ML estimates for real and hypothetical materials

We ran ML-r2SCAN meta-GGA on AlAs(001) covered by ZrB₂ and found that its interfacial energy per unit area (γ_int) is 1.8 J/m2.
We ran ML-r²SCAN+rVV10 on Ag₂BaGeS₄(100) [I4̄2m] grown on As₂Se₃(010) [P2₁/c] (remark: this method failed a lab check) and found that its W_sep is 0.3 J/m2.
We ran ML-r2SCAN meta-GGA on an amorphous SiO₂/HfO₂ gate stack with 75% Ag–25% Nb oxide dipole layer (remark: a learned potential made the glass; this method failed a lab check; the HfO2 is largely crystalline) and found that its threshold voltage shift is -0.86 V.
We ran ML-r²SCAN+rVV10 on the Se–Cs antisite pair in CsGd(SeO₄)₂ (P3̄) (charge: 0) and found that its site-exchange energy for two neighboring atoms is 5.4 eV.
We ran ML-r²SCAN+rVV10 on K(110) on SiO2(101) (α-cristobalite structure) (remark: this method failed a lab check) and found that its W_sep is 0.2 J/m2.
When Sn₁₈H₁₃FS (P1̄) is calculated with ML-r²SCAN+rVV10, the electron effective mass m* is 0.4 m0.
When the (101̄0) V₂TlN surface (P6₃/mmc) is calculated with ML-DFT (PBEsol), the work function φ is 3.9 eV.
When Ca2MgZnSe2S2 (C2/c) is calculated with ML-r2SCAN meta-GGA, the static dielectric constant is 15.